# Machine-learning estimates for possibly hypothetical materials (not simulated directly)

When the (1 1 0) surface of Au4 Rh2 Sb1 Sc1 in #35 is calculated with ML-RPBE, the DFT (RPBE) adsorption energy for H* is -0.14 eV.
We ran an ML model of the study of adsorption in HSE06 (starting from r²SCAN's structures) on the (110) surface of InB in I41/amd and found that its hydrogen adsorption energy calculated with the HSE06 hybrid functional is -0.21 eV.
We ran an ML model of the study of adsorption in HSE06 (starting from r²SCAN's structures) on the (1 5 1) surface of Ag2 Bi2 La1 in #63 and found that its E_ads of CO (HSE06) is -0.56 eV.
We ran an ML model of the study of adsorption in HSE06+D4 (starting from r²SCAN's structures) on the (1 1 1) surface of Ca1 Rh3 in #221 and found that its CH3 adsorption energy (HSE06+D4) is 0.12 eV.
We ran an ML model of the study of adsorption in HSE06+D4 (starting from r²SCAN's structures) on the (10-11) surface of Br6 Cs2 Mn1 in #146 and found that its CO adsorption energy (HSE06+D4) is -0.28 eV.
We ran ML-RPBE on the (1 0 3) surface of F5 Nb2 O1 in #139 and found that its DFT (RPBE) adsorption energy for N* is -0.19 eV.
We ran ML-RPBE on the (1 0 1) surface of Cr1 Si2 Sm1 in #62 and found that its DFT (RPBE) adsorption energy for H* is -0.69 eV.
When the (10-12) surface of B6 Ga2 Ni14 Ru7 in #165 is calculated with an ML model of the study of adsorption in HSE06+D4 (starting from r²SCAN's structures), the OH adsorption energy (HSE06+D4) is -0.86 eV.
We ran ML-RPBE on the (3 1 0) surface of Co1 Re1 in #221 and found that its DFT (RPBE) adsorption energy for H* is -0.55 eV.
When the (110) surface of CoMoSn4 in P4/mmm is calculated with ML-RPBE, the DFT (RPBE) adsorption energy for H* is -0.30 eV.
When the (0 0 1) surface of K1 O8 Ta3 in #62 is calculated with ML-RPBE, the DFT (RPBE) adsorption energy for H* is 1.01 eV.
When the (001) surface of HfTi2C3 in Immm is calculated with ML-r²SCAN, the E_ads of OH (r2SCAN) is -0.11 eV.
We ran ML-RPBE on the (2 1 1) surface of Co1 Ge7 in #215 and found that its DFT (RPBE) adsorption energy for N* is 0.80 eV.
We ran ML-RPBE on the (10-12) surface of La3 Nb1 Sn2 in #164 and found that its DFT (RPBE) adsorption energy for N* is -2.23 eV.
When the (3 1 0) surface of Ni10 Ru1 Sb6 Si1 in #26 is calculated with ML-RPBE, the DFT (RPBE) adsorption energy for S* is -1.23 eV.
We ran ML-RPBE on the (0 0 1) surface of La2 O1 Sn1 in #15 and found that its CO adsorption energy (RPBE) is -0.85 eV.
When the (110) surface of PbGe3Se4 in Pm is calculated with ML-RPBE, the DFT (RPBE) adsorption energy for H* is 0.82 eV.
When the (0001) surface of Fe2 Ga1 Mn2 Ni2 Sn1 in #156 is calculated with an ML model of the study of adsorption in HSE06+D4 (starting from r²SCAN's structures), the H adsorption energy (HSE06+D4) is -0.56 eV.
We ran ML-RPBE on the (132) surface of PbGa2Se2S2 in Cccm and found that its DFT (RPBE) adsorption energy for O* is 1.72 eV.
We ran ML-r²SCAN on the (001) surface of TaRhAl in Pnma and found that its r2SCAN-calculated hydrogen adsorption energy ΔE_H is -0.78 eV.
We ran an ML model of the study of adsorption in HSE06 (starting from r²SCAN's structures) on the (2 1 1) surface of Sc1 Sn1 Zn2 in #225 and found that its E_ads of CO (HSE06) is -1.13 eV.
We ran an ML model of the study of adsorption in HSE06+D4 (starting from r²SCAN's structures) on the (1 0 0) surface of Al1 Co2 Ge1 in #225 and found that its O adsorption energy (HSE06+D4) is -0.73 eV.
When the (0 1 1) surface of B8 Mo3 Ti1 in #6 is calculated with ML-RPBE, the CH3 adsorption energy (RPBE) is 0.07 eV.
When the (0 1 0) surface of Al1 N1 O2 Zn2 in #36 is calculated with an ML model of the study of adsorption in HSE06 (starting from r²SCAN+rVV10's structures), the sulfur adsorption energy calculated with the HSE06 hybrid functional is 0.41 eV.
We ran ML-RPBE on the (101) surface of PrTi2Ni5Ru6Au3 in P1 and found that its DFT (RPBE) adsorption energy for C* is 1.62 eV.
We ran an ML model of the study of adsorption in HSE06+D4 (starting from r²SCAN's structures) on the (1 0 0) surface of ordered ScSb0.5P0.5 in #227 and found that its H adsorption energy (HSE06+D4) is 0.40 eV.
We ran ML-RPBE on the (0 1 0) surface of Pd1 Th1 Zr2 in #63 and found that its DFT (RPBE) adsorption energy for H* is -0.73 eV.
When the (100) surface of SnTeS2 in P21/c is calculated with ML-RPBE, the DFT (RPBE) adsorption energy for H* is 0.65 eV.
We ran an ML model of the study of adsorption in HSE06+D4 (starting from r²SCAN's structures) on the (1 1 0) surface of Mg2 Ni1 in #72 and found that its H adsorption energy (HSE06+D4) is -0.70 eV.
When the (0 0 1) surface of In1 Pd5 Se1 in #123 is calculated with ML-RPBE, the DFT (RPBE) adsorption energy for H* is -0.49 eV.
We ran ML-RPBE on the (1 0 1) surface of Al3 Fe16 Rh1 Ti4 in #12 and found that its DFT (RPBE) adsorption energy for H* is -0.68 eV.
When the (0 0 1) surface of N5 Nb4 in #87 is calculated with ML-RPBE, the DFT (RPBE) adsorption energy for O* is -0.50 eV.